# Predictions of a model fitted to DFT for real and hypothetical materials (not calculations)

Ge2Na3NpO7 (space group Cmcm, no. 63)
functional: ML-r2SCAN meta-GGA
magnetisation: 0.158 T

CaCo4Th (space group Pmmm, no. 47)
functional: ML-r2SCAN meta-GGA
magnetisation: 0.003 T

Al2MoSn2Te5 (space group P-3m1, no. 164)
functional: ML-r2SCAN meta-GGA
magnetisation: 0.006 T

MnO5PY (space group P2_1/c, no. 14)
functional: ML-r2SCAN+U
magnetisation: 0.000 T

Mo12RhSi3 (space group Pmmm, no. 47)
functional: ML-r2SCAN meta-GGA
magnetisation: 0.023 T

GaNiZn (space group Amm2, no. 38)
functional: ML-r2SCAN meta-GGA
magnetisation: 0.025 T

NaTiCoH6 (space group F-43m)
functional: ML-r2SCAN meta-GGA
magnetisation: 0.262 T

Ge12O36OsTi5 (space group C2, no. 5)
functional: ML-r2SCANh
magnetisation: 0.015 T

Ir2O6Sr (space group P2_1/m, no. 11)
functional: ML-r2SCAN meta-GGA
magnetisation: 0.002 T

CuMnIrO6 (space group P-1)
functional: ML-r2SCAN+U
magnetisation: 0.056 T

RuLiAsO6 (space group P-31c)
functional: ML-r2SCAN meta-GGA
magnetisation: 0.050 T

MnMo5P8SrW (space group P-3m1, no. 164)
functional: ML-r2SCAN meta-GGA
magnetisation: 0.007 T

Be2MoSi (space group Fm-3m, no. 225)
functional: ML-r2SCAN meta-GGA
magnetisation: 0.018 T

Ta2Mn6Si (space group Fm-3m)
functional: ML-r2SCAN meta-GGA
magnetisation: 0.429 T

CoLaPd2Ru (space group I-4m2, no. 119)
functional: ML-r2SCAN meta-GGA
magnetisation: 0.199 T

Ni4PtZn (space group F-43m, no. 216)
functional: ML-r2SCAN meta-GGA
magnetisation: 0.404 T